formula; symmetry; case; functional; remark; result
Al0.63Si0.27P0.1OxNy glass (N/(N+O) = 0.34); -; -; ML-r2SCAN with HSE06's shift; "a learned potential made the glass; this method failed a lab check"; estimated Tauc gap 5.18 eV
HgCd2Se3; Cc, no. 9; silver at the cadmium position; ML-r2SCAN+rVV10 with HSE06 band edges; further charges may be stable; transition level above valence band (0/-1) 0.21 eV
Cu2CdHfO4; Pmn21, no. 31; -; ML-HSEsol; without LO-TO splitting; top optical phonon 751 cm-1
NiP on AlN(000-1); -; -; ML-DFT (r2SCAN); -; interface energy 1.96 J/m²
Ca3Zn3Te2O12; Ia-3d; Sb on Te's site; ML-hybrid DFT (HSE06); further charges may be stable; transition level above valence band (+1/0) 0.36 eV
AlAs/Al0.875Ga0.125As0.625Sb0.375 heterojunction (substrate: GaAs(001)); -; -; ML-HSE06+SOC; this method failed a lab check; electron barrier from the first layer into the second 0.02 eV
amorphous Sb43Si29Se28; -; -; ML-r2SCAN+rVV10; a learned potential made the glass; formation energy -0.01 eV/atom
Sr3BeO4; Pnma, no. 62; -; ML-r2SCAN+rVV10; -; bulk modulus 99 GPa
Si0.53B0.29K0.18O1.585 glass; -; -; ML-r2SCAN+rVV10; a learned potential made the glass; density 2.13 g/cm³
Ge0.65In0.35O1.825 glass; -; -; ML-r2SCAN+rVV10; a learned potential made the glass; formation energy -1.74 eV/atom
amorphous Co31Fe34Zr13Ir22; -; -; ML-DFT (r2SCAN); a learned potential made the glass; formation energy -0.08 eV/atom
ScTe; Fm-3m; Te migration by the vacancy mechanism, path: the easiest; ML-r2SCAN on a learned potential's paths; -; migration barrier 1.30 eV
Ba2SrHf3Se3S6; Pc, no. 7; selenium-on-hafnium antisite defect; ML-r2SCAN with HSE06 band edges; further charges may be stable; transition level above valence band (+1/0) 0.41 eV
(10-11) LaSc8Cr7O24 surface; P63/mmc, no. 194; from the bulk band edges; ML-DFT (r2SCAN); -; ionization energy 5.02 eV
Y0.7P0.3O1.8 glass; -; -; ML-r2SCAN with HSE06's shift; "a learned potential made the glass; this method failed a lab check"; estimated Tauc gap 6.06 eV
Fm-3m Mg2Sn(111) on F-43m ZnS(100), fit 2; -; -; ML-r2SCAN+rVV10 with HSE06 band edges; -; valence offset (film less substrate) 2.24 eV
SrPdSn3; I4mm; (118) surface; ML-DFT (r2SCAN); -; surface energy 0.64 J/m2
orthorhombic NiSi (001) grown on cubic YMg (111); -; -; ML-r2SCAN+rVV10; this method failed a lab check; work of separation 3.50 J/m²
1L WSSe (Se side down)/Rh (100) interface; -; -; ML-r2SCAN+rVV10 with HSE06 band edges; this method failed a lab check; electron barrier 1.11 eV
CaV2O6; Pbcn, no. 60; -; ML-hybrid DFT (HSE06); -; estimated band gap 3.83 eV
Sn(100) on LaScO3(001) (orthorhombic perovskite structure); -; -; ML-r2SCAN+rVV10; this method failed a lab check; work of separation 0.82 J/m²
As21Se46Si33 glass; -; -; ML-r2SCAN+rVV10; a learned potential made the glass; density 3.50 g/cm³
ScVRh2; P4/mmm, no. 123; -; ML-DFT (r2SCAN); -; shear modulus 64 GPa
IrB26N27; Cm, no. 8; -; ML-r2SCAN+rVV10; -; energy of formation -1.29 eV/atom
Na2GeOSe2; Cmc21, no. 36; neutral oxygen monovacancy, at the O-rich extreme; ML-DFT (r2SCAN); -; defect formation energy 3.26 eV
B10H4Br4N2; P-1, no. 2; -; ML-r2SCAN+rVV10; -; shear modulus 6.9 GPa
TmAs; Fm-3m; (311) surface; ML-DFT (r2SCAN); -; work function 3.69 eV
Mo; -; thorium dissolved at low concentration; ML-DFT (r2SCAN); -; heat of solution from its element 2.04 eV
InAlAs (56.25% In)/Al0.6875Ga0.3125As0.4375Sb0.5625 heterojunction (substrate: InP(001)); -; -; ML-HSE06+SOC; this method failed a lab check; electron barrier from the first layer into the second 0.61 eV
(100) Hf surface; I-43d, no. 220; -; ML-r2SCAN+rVV10; -; work function 3.53 eV
NiSi64; R-3m, no. 166; beryllium at the silicon position; an ML model of the study of a defect (r2SCAN, against HSE06's band edges); further charges may be stable; defect's formation energy in mid-gap, under the growth that favours it 1.35 eV
monolayer MoSSe (S side down) on TiSe2; -; -; ML-r2SCAN+rVV10; -; unrelaxed work of separation 0.28 J/m²